Machine-learning estimates, not calculations

Within surrogate HSE06 hybrid DFT, an indium–zirconium defect pair (In_i–Zr_In) in zinc-blende InP (remark: shallow levels aren't counted) is found to have a (2+/1+) CTL above the VBM of 1.24 eV. Within ML-estimated HSE06 hybrid DFT, Mg on Ge's site next to N on Ge's site in diamond-cubic Ge [Fd-3m] is found to have a binding energy ((Mg_Ge-N_Ge)^1- from Mg_Ge^2- + N_Ge^1+, > 0 is attractive) of 1.89 eV. A vacancy–iron defect pair (V_O–Fe_Al) in alpha-Al2O3 was studied in estimated HSE06 hybrid DFT, where its binding energy (neutral pair from neutral constituents, > 0 is attractive) equals 1.69 eV. A copper–vacancy defect pair (Cu_i–V_Hf) in monoclinic HfO2 [#14] was studied in ML-estimated HSE06 hybrid DFT, where its binding energy ((V_Hf-Cu_i)^3- from V_Hf^4- + Cu_i^1+, > 0 is attractive) equals 3.21 eV. Within estimated HSE06 hybrid DFT, Ag on Si's site next to interstitial Li in diamond cubic Si [Fd-3m] is found to have a binding energy (E_F at the VBM, > 0 is attractive) of 0.26 eV. V_Ir-mediated Sb_Ir diffusion in fcc Ir was studied in estimated r2SCAN meta-GGA, where its migration barrier equals 2.37 eV. Interstitial Co next to interstitial H in 3C-SiC [F-43m] was studied in ML-HSE06 hybrid DFT, where its binding energy ((Co_i-H_i)^0 from Co_i^1+ + H_i^1-, > 0 is attractive) equals 1.04 eV. Migration of the magnesium interstitial in monoclinic O2Zr (charge state 0) was studied in surrogate HSE06 hybrid DFT, where its migration barrier equals 2.13 eV. A lithium–silicon defect pair (Li_i–Si_As) in zinc-blende AsGa was studied in ML-HSE06 hybrid DFT, where its binding energy ((Si_As-Li_i)^0 from Si_As^1- + Li_i^1+, > 0 is attractive) equals 0.37 eV. Within ML-estimated HSE06 hybrid DFT, a hydrogen–magnesium defect pair (H_i–Mg_La) in rhombohedral AlLaO3 is found to have a binding energy ((Mg_La-H_i)^0 from Mg_La^1- + H_i^1+, > 0 is attractive) of 0.84 eV. A potassium–calcium defect pair (K_i–Ca_Be) in wurtzite BeO [#186] was studied in ML-predicted HSE06 hybrid DFT (remark: shallow levels aren't counted), where its (1-/3-) CTL above the VBM equals 9.53 eV. A tin–sodium defect pair (Sn_C–Na_C) in cubic diamond (C) was studied in ML-predicted HSE06 hybrid DFT (remark: shallow levels aren't counted), where its (0/1-) CTL above the VBM equals 1.84 eV. V_Ga-mediated Ti_Ga diffusion in zinc-blende GaSb (charge state +2) was studied in ML-estimated r2SCAN meta-GGA, where its migration barrier equals 1.65 eV. Migration of the nickel interstitial in cuprite Cu2O (charge state +2) was studied in surrogate r2SCAN meta-GGA, where its migration barrier equals 0.73 eV. Within ML-predicted HSE06 hybrid DFT, a titanium–indium defect pair (Ti_Zr–In_Hf) in ordered Hf0.5Zr0.5O2 [#7] (ordered mixed crystal) (remark: shallow levels aren't counted) is found to have a (1-/2-) CTL above the VBM of 3.98 eV. Within ML-HSE06 hybrid DFT, a vacancy–magnesium defect pair (V_As–Mg_B) in zinc-blende AsB (remark: shallow levels aren't counted) is found to have a (0/1-) CTL above the VBM of 1.11 eV.